Surrogate-model predictions

Lu (10-10) [P6$_{3}$/mmc]/Co (111) [Fm-3m] interface | estimated r2SCAN+rVV10 | W$_{sep}$: 3.77 J m⁻²
TiGa$_{3}$ (101) [I4/mmm]/TbMg (111) [Pm-3m] interface | estimated r2SCAN+rVV10 | W$_{sep}$: 2.79 J m⁻²